# ML estimates for real and hypothetical materials (not first-principles results)

* Cs2NaPdBr5 (space group P222_1, No. 17): ML-r2SCAN+rVV10 hole effective mass mp* 7.5 m_0
* NaSr3O3F (space group I-43m, No. 217): ML-r2SCAN+rVV10 formation energy per atom -2.96 eV per atom